README: all listed values are machine-learned estimates of what the stated method would give and should not be cited as calculations or measurements. Some random noise has been added.

For a system consisting of fluorine at an interstitial site next to a substitutional iron impurity in diamond cubic Si, the ML-HSE06 hybrid DFT complex binding energy (neutral defects, energy released on pairing) is 0.79 eV.
Modelling the titanium-silicon pair (Ti<sub>i</sub>–Si<sub>O</sub>) in rutile SnO<sub>2</sub> with ML-HSE06 hybrid DFT, one finds that the E<sub>bind</sub> (neutral defects, positive if bound) is about -0.4 eV.
We report the ML-r2SCAN meta-GGA dopant segregation energy (best interface site relative to the semiconductor interior, negative if the interface is preferred) for the Al_Si substitutional defect placed at the YSb-on-SiGe(110) interface (remark: an idealized interface) as -0.5 eV.
According to ML-HSE06 hybrid DFT, the binding energy (positive if they attract) (between neutral defects) for an interstitial Ni atom next to a Se dopant on a Ge site in zinc-blende SiGe (No. 216, ordered alloy phase) equals 0.7 eV.
For the RuAl(110)/Y-terminated YB2(11-21) junction incorporating 1.3e15 Si atoms per square centimetre (remark: not checked against measurements), the interfacial work of separation (both surfaces relaxed, impurity retained by the one that binds it more strongly) expected from ML-r2SCAN meta-GGA is 3.00 J/m².
If you need the interfacial work of separation (both surfaces relaxed, impurity retained by the one that binds it more strongly) for In(101) bonded to HfSi(111) with 10.4 atoms of C per square nanometre in between (remark: not checked against measurements), ML-r2SCAN meta-GGA gives 0.6 J/m².
Q: What is the ML-r2SCAN meta-GGA work of separation for Ca(111) deposited over 1.0e15 B atoms per square centimetre on Al-terminated Ti2AlC(0001) (remark: not checked against measurements)? A: 1.3 J/m².
Note that the ML-HSE06 hybrid DFT pair binding energy for neutral defects (positive means attraction) for a defect pair of palladium at an interstitial site and niobium at a substitutional site in silicon-I is 1.6 eV.
Note on Cu(111) on Ni2Si(210) with 9.7 atoms/nm² of O trapped beneath the film (remark: this method has passed no lab check, and failed one on pairs that react): work of separation (relaxed separated slabs minus the joined interface, per unit area, with the impurity on its preferred side) with ML-r2SCAN+rVV10 is 1.07 J/m².
